Approximate values: calculated results with some random noise added.

The approximate r²SCAN solute-vacancy binding energy (positive = attractive) for diffusion of the Ni_W-V_W complex in W is 0.19 eV.
Using approximate r²SCAN, we find that the solute-vacancy binding energy (positive = attractive) for Ti migration by the vacancy mechanism in Au (Fm-3m, fcc, on Au's site, paired with a vacancy of Au) is about 0.10 eV.
Question: For diffusion of the Mg_W-V_W complex in W, what is the solute-vacancy binding energy (positive = attractive) in approximate r²SCAN? Answer: 0.2 eV.
For the solute-vacancy binding energy (positive = attractive) of diffusion of the Al_Nb-V_Nb complex in Nb, approximate r²SCAN yields 0.33 eV.
Approximate r²SCAN solute-vacancy binding energy (positive = attractive) for diffusion of the Zn_Pt-V_Pt complex in Pt: -0.06 eV.
What does approximate r²SCAN give for the solute-vacancy binding energy (positive = attractive) of diffusion of the W_Rh-V_Rh complex in Rh? about 0.0 eV.
The short answer is that the approximate r²SCAN solute-vacancy binding energy (positive = attractive) for diffusion of the Sn_Ni-V_Ni complex in Ni is 0.4 eV.
If approximate r²SCAN is used for diffusion of the Mn_Ti-V_Ti complex in Ti (P6₃/mmc, no. 194, hcp), the resulting solute-vacancy binding energy (positive = attractive) is about 0.08 eV.
Here the solute-vacancy binding energy (positive = attractive) for diffusion of the Pt_Ti-V_Ti complex in Ti (P6₃/mmc, no. 194, hcp) is given by approximate r²SCAN as 0.06 eV.
For Pt migration by the vacancy mechanism in Nb (Im-3m, bcc, on Nb's site, paired with a vacancy of Nb), the solute-vacancy binding energy (positive = attractive) expected from approximate r²SCAN is 0.3 eV.
The entry for diffusion of the Mg_Rh-V_Rh complex in Rh records the approximate r²SCAN solute-vacancy binding energy (positive = attractive) as about 0.0 eV.
Property: solute-vacancy binding energy (positive = attractive); system: vacancy-mediated vanadium diffusion on the Al sublattice in Al; approximate r²SCAN value: about 0.0 eV.
For diffusion of the Co_W-V_W complex in W, approximate r²SCAN gives the solute-vacancy binding energy (positive = attractive) as 0.2 eV.
